Every entry in this file is a machine-learned estimate of what the listed functional would return, not a calculated or measured result. Some random noise has been added.

In the estimated HSE06 hybrid DFT description of a single nitrogen adatom immediately neighbouring substitutional carbon on the Se site in 1L MoSe2, the binding energy (neutral pair relative to its separate neutral parts, positive if bound) is 2.86 eV.
Next is a hafnium–scandium defect pair (Hf_i–Sc_i) in quartz (silica) (P3_221), where estimated HSE06 hybrid DFT puts the E_bind for neutral defects (isolated defects minus complex) at 0.87 eV.
With estimated HSE06 hybrid DFT, the binding energy (neutral pair from neutral constituents, energy released on pairing) for Se on S's site next to interstitial Fe in zinc-blende ZnS (F-43m) is about 0.8 eV.
Next is Mn on C's site next to Ni on C's site in C (Fd-3m), where estimated HSE06 hybrid DFT puts the binding energy Eb for neutral defects (positive means attraction) at 0.7 eV.
At the estimated HSE06 hybrid DFT level, the binding energy (positive if they attract) (between neutral defects) for a complex of a substitutional Ga impurity at the Ca site and a Cr interstitial defect in fluorite calcium fluoride is 1.8 eV.
Modelling the complex formed by hydrogen on the oxygen site and tungsten on the titanium site (H_{O}–W_{Ti}) in anatase TiO2 with estimated HSE06 hybrid DFT, one finds that the binding energy of the complex (positive = bound) for neutral pair from neutral constituents is about -0.14 eV.
Going by estimated HSE06 hybrid DFT, the pairing energy for neutral pair from neutral constituents (> 0 is attractive) for a sodium atom occupying a scandium lattice site paired with a phosphorus atom occupying an oxygen lattice site in cubic Sc2O3 should be 2.2 eV.
With the estimated HSE06 hybrid DFT functional, the binding energy for neutral pair from neutral constituents (positive if bound) for a bismuth-for-oxygen substitution adjacent to a phosphorus-for-hafnium substitution in HfO4Zr (Pc, alloy in an ordered configuration) works out to about 5.89 eV.
[estimated HSE06 hybrid DFT] The pairing energy for neutral defects (positive if bound) for a Sn-for-Si substitution neighboring a Cr-for-Si substitution in zirconium(IV) silicate (I4_1/amd) is 0.7 eV.
Within estimated HSE06 hybrid DFT, the E_bind for neutral pair from neutral constituents (> 0 is attractive) for the complex formed by vanadium on the Cu site and interstitial Cu in Cu2O (Pn-3m) comes to 0.9 eV.
In the estimated HSE06 hybrid DFT description of the nearest-neighbour configuration of an extra zinc atom on the monolayer and substitutional lithium on the Te site in 1L MoTe2, the neutral-state binding energy is about 1.5 eV.
The entry for a Mo–Zr defect pair (Mo_Cd–Zr_i) in zinc blende cadmium telluride records the estimated HSE06 hybrid DFT E_b (energy cost of separating the pair) for neutral defects as 1.7 eV.
